# Learned estimates of DFT results for possibly hypothetical materials (not calculations)

Calculations on Sn-N glass (24 at.% N, balance Sn, ρ = 2.263 g/cm³) with ML-r²SCAN+rVV10 (remark: a learned potential made the glass) yield a ΔE$_{form}$ of 0.2 eV/atom. Calculations on Ca3Ga2O7 in I4/mmm with ML-r²SCAN yield a shear modulus of elasticity of 62 GPa. With ML-r²SCAN+rVV10, we obtain for Mg4TeS3 in Pm-3m (remark: without LO-TO splitting) a highest phonon wavenumber at q = 0 (without LO–TO splitting) of 289 cm⁻¹. With ML-r²SCAN+rVV10, we obtain for a CaIn$_2$P$_2$ (0001) [P6$_3$/mmc]/ErAuSn (100) [F$\bar{4}$3m] junction (remark: this method failed a lab check) a work of separation per unit area of 1.8 J/m^2. Calculations on MoCu$_4$ in Immm with ML-r²SCAN yield a predicted E$_{gap}$ of 0.0 eV. Calculations on Li$_2$MgGeS$_4$ in Pmn2$_1$ with ML-HSE06 yield an ε$_∞$ of 4.0. With ML-HSE06+SOC, we obtain for the AlAs$_{0.1875}$P$_{0.5}$Sb$_{0.3125}$/gallium arsenide heterojunction on a (110) Ge substrate (remark: this method failed a lab check) a hole barrier from AlAs$_{0.1875}$P$_{0.5}$Sb$_{0.3125}$ into GaAs of -0.2 eV. With ML-r²SCAN+rVV10, we obtain for C$_{13}$H$_{11}$SnInO in P$\bar{1}$ a conduction-band effective mass of 4 mₑ. With ML-r²SCAN+rVV10, we obtain for NpSe$_2$Br$_2$ in C2/m an effective mass of holes of 6 mₑ. With ML-r²SCAN, we obtain for Li$_2$Mg$_2$Ge$_5$Se$_{13}$ in P1 an ε$_∞$ (r2SCAN) of 5.9. With ML-r²SCAN, we obtain for the (001) RhPd$_2$Pt surface in Pmmn a workfunction of 5.1 eV. With ML-r²SCAN with HSE06 band edges, we obtain for substitutional Nb on the Zr site in Ca$_2$ZrGeCe$_2$O$_{10}$ in P$\bar{1}$ (remark: further charges may be stable) a (−/0) CTL above the VBM of 3.9 eV.